SrAg5Se4 in #71 by ML-r2SCAN+rVV10 => daylight transmission at 10 nm thickness 72.3 %
BaNi2Al2 in I4/mmm by ML-DFT-r2SCAN => daylight transmission at 10 nm thickness 35.8 %